Estimates only: a machine-learned model predicted what each named method would give, and no value below is a calculation or measurement. Some random noise has been added.

Surrogate HSE06 complex binding energy (sum of the two neutral formation energies minus that of the neutral pair) for one Ti atom in an interstitial position in the first coordination shell of a single N interstitial in hexagonal La2O3: 5.0 eV.
Estimated pair binding energy for one Au atom in place of a host Ga atom with Sn at a site normally held by Ga as its nearest neighbour in wurtzite GaN (remark: all defects neutral) (surrogate HSE06): about 2.47 eV.
The predicted pairwise binding energy for the nearest-neighbour pair of one Ti atom in an interstitial position and Br occupying one O site in β-Ga2O3 (remark: all defects neutral), using surrogate HSE06, is -1.6 eV.
The value we adopt for the surrogate HSE06 neutral-pair binding energy of a defect pair in monolayer MoS2 with La occupying one Mo site next to the N adatom is 1.3 eV.
Here the binding energy (neutral pair relative to its separate neutral parts, positive if bound) for interstitial Mn and the S vacancy side by side in zinc-blende ZnS is given by surrogate HSE06 as about 2.7 eV.
According to surrogate HSE06, the pair binding energy for zircon, ZrSiO4 containing one Zn atom in an interstitial position and a single Zn atom replacing Si as nearest neighbours (remark: all defects neutral) equals about 6.4 eV.
Q: What is the surrogate HSE06 pair stabilization energy (energy saved by combining two neutral defects into a neutral complex) for the S-on-O substitution paired with Zr at an interstitial site at nearest-neighbour distance in bixbyite In2O3? A: about -0.2 eV.
With the surrogate HSE06 functional, the pairwise binding energy for a defect pair in GaSb with Mg substituting for Ga next to substitutional Te on the Sb site (remark: all defects neutral) works out to about 1.41 eV.
In this work, the pair binding strength (energy by which the neutral pair lies below its separate neutral constituents) for a pair of adjacent defects in zinc-blende ZnSe comprising a vacancy on the Se sublattice and a single Ni atom replacing Zn at the surrogate HSE06 level is 1.8 eV.
Going by surrogate HSE06, the pair stabilization energy (energy saved by combining two neutral defects into a neutral complex) for the 1NN complex of an interstitial Co atom with the O-on-C substitution in 4H-SiC should be 2.21 eV.
For zinc-blende InP with the C_i defect sitting right next to the Ge-on-In substitution, the binding energy (drop in energy from two distant neutral defects to one neutral pair) expected from surrogate HSE06 is about 1.4 eV.
For a system consisting of the Al_i defect and substitutional H on the N site in adjacent positions in the wurtzite AlN lattice (remark: all defects neutral), the surrogate HSE06 defect-defect binding energy is 1.4 eV.
As for the first-neighbour pair formed by an extra Ru atom between lattice sites and interstitial N in WSe2 (P63/mmc), the neutral binding energy (referenced to the two isolated neutral defects, positive if pairing is favoured) with surrogate HSE06 comes out at 1.9 eV.
Our surrogate HSE06 estimate of the pair binding strength (energy by which the neutral pair lies below its separate neutral constituents) for a vacant Y site immediately neighbouring a single C atom replacing Y in bixbyite Y2O3 is 5.2 eV.
Estimated neutral-pair binding energy for Ru on the Hf sublattice directly beside Te occupying one O site in hafnon, HfSiO4 (surrogate HSE06): 3.3 eV.
